Predictions of a model fitted to DFT for materials that may not exist (not simulated directly):

## NaY₂Zr₁₀Se₁₆S₃ (space group #217)
ML-DFT-PBEsol results
intrinsic resistivity at 300 K: 223 uOhm cm

## Hf₂ZrC₃ (space group #164)
ML-DFT-PBEsol results
intrinsic resistivity at 300 K: 12.9 uOhm cm

## AlCo₂Si (space group #62)
ML-DFT (r2SCAN) results
intrinsic resistivity at 300 K: 27.8 uOhm cm

## LaAg₅ (space group #191)
ML-DFT (r2SCAN) results
intrinsic resistivity at 300 K: 26.4 uOhm cm

## Sc₁₀TiAs₈S₃ (space group #87)
ML-PBEsol + spin-orbit coupling results
intrinsic resistivity at 300 K: 25.7 uOhm cm

## Ti₄HgB₆ (space group #161)
ML-DFT (r2SCAN) results
intrinsic resistivity at 300 K: 19.1 uOhm cm

## CaMg₄Zr₂Au₂ (space group #136)
ML-DFT-PBEsol results
intrinsic resistivity at 300 K: 55 uOhm cm

## MgZn2-type KNa₂
ML-DFT (r2SCAN) results
intrinsic resistivity at 300 K: 10.9 uOhm cm

## V₁₀Fe₅Ge₃ (space group #12)
ML-DFT-PBEsol results
intrinsic resistivity at 300 K: 116 uOhm cm

## Ni₅Au₃ (space group #65)
ML-DFT (r2SCAN) results
intrinsic resistivity at 300 K: 6.2 uOhm cm

## Zr₂Zn₂C (space group #139)
ML-DFT (r2SCAN) results
intrinsic resistivity at 300 K: 36.8 uOhm cm

## SrHf₂Ta₂N₅ (space group #166)
ML-DFT-PBEsol results
intrinsic resistivity at 300 K: 39.9 uOhm cm

## Nb₂RhPb₄Se₆S₂ (space group #38)
ML-DFT (r2SCAN) results
intrinsic resistivity at 300 K: 170 uOhm cm

## ThC₂In (space group #8)
ML-DFT (r2SCAN) results
intrinsic resistivity at 300 K: 34.2 uOhm cm

## La4NiGe (space group C2/c)
ML-DFT (r2SCAN) results
intrinsic resistivity at 300 K: 229 uOhm cm

## MgAuTl (space group #186)
ML-DFT (r2SCAN) results
intrinsic resistivity at 300 K: 20.7 uOhm cm